These calculated values have been blurred a little, so none is exact.

The short answer is that the approximate HSE06 binding energy (positive if they attract) (between neutral defects) for V(O)-Ga(Hf) in ordered Hf0.5Zr0.5O2 (Pc, an ordered alloy) is 3.54 eV.
In the case of C on As's site next to In on Ga's site in zinc-blende GaAs (F-43m), the binding energy (positive if they attract) (between neutral defects) from approximate HSE06 is about -0.3 eV.
In this work, the binding energy (positive if they attract) (between neutral defects) for H(i)-C(S) in 2H-MoS2 at the approximate HSE06 level is about 3.19 eV.
If approximate HSE06 is used for V(Mo)-Nb(Mo) in 2H-MoS2, the resulting binding energy (positive if they attract) (between neutral defects) is about 0.6 eV.
